Output of a DFT surrogate for possibly hypothetical materials (not calculations):

ML-r2SCAN+rVV10 gives C18H18O4S2 (No. 5) a predicted E_gap of 3.12 eV.
ML-r2SCAN predicts that phenakite-type lithium tetrafluoroberyllate has a predicted E_gap of 7.70 eV.
ML-r2SCAN predicts that BaHg2Ca (Pmm2) has a predicted E_gap of 0.00 eV.
ML-PBEsol predicts that ZnV2Si3 (No. 1) has a predicted E_gap of 0.00 eV.
ML-r2SCANh gives Ba9Ra3P4N4 (Pnma) a predicted E_gap of 1.42 eV.
ML-r2SCANh gives ordered ZnSe0.75S0.25 (No. 215) a predicted E_gap of 2.64 eV.
ML-r2SCAN+U predicts that Ni3K4O6 (No. 1) has a predicted E_gap of 0.90 eV.
ML-r2SCAN gives MgLa2O4 (No. 11) a predicted E_gap of 3.63 eV.